At the ML-r²SCAN level, SnAlPt4Sc2 (Amm2) shows a bulk modulus B of 156 GPa. According to ML-r²SCAN+rVV10, NdK2IO6 (Fm-3m) has a bulk modulus B of 124 GPa. At the ML-r²SCAN level, Cu3Pd4Mn (P4/mmm) shows a bulk modulus B of 165 GPa. At the ML-r²SCAN level, Ti3N4 (titanium(IV) nitride) (Cmcm) shows a bulk modulus B of 258 GPa. At the ML-r²SCAN level, Ca2Rh4MgIn3 (P-4m2) shows a bulk modulus B of 91 GPa. According to ML-r²SCAN+rVV10, Ca2Li5N (R-3m) has a bulk modulus B of 20.2 GPa. According to ML-r²SCAN+U, PbTi2Se2S4 (C2/m) has a bulk modulus B of 28.7 GPa. At the ML-r²SCAN level, MoZr4B4 (I4/m) shows a bulk modulus B of 174 GPa. At the ML-r²SCAN level, TiTm2Si2O9 (P21) shows a bulk modulus B of 149 GPa. At the ML-r²SCAN+U level, Be8K3FrI15F5 (Cm) shows a bulk modulus B of 10.1 GPa. At the ML-r²SCAN+rVV10 level, BiY4Te3 (Cmmm) shows a bulk modulus B of 65 GPa. According to ML-r²SCAN, Ag3LaSi (I4mm) has a bulk modulus B of 86 GPa. According to ML-r²SCAN, Nb2NaCN2 (R-3m) has a bulk modulus B of 189 GPa. At the ML-r²SCAN+rVV10 level, Ba3BiSb (P21/c) shows a bulk modulus B of 24.5 GPa. At the ML-r²SCAN level, InAu2Mg (Pmmn) shows a bulk modulus B of 94 GPa. According to ML-r²SCAN, Rh3YSiB (P4mm) has a bulk modulus B of 195 GPa.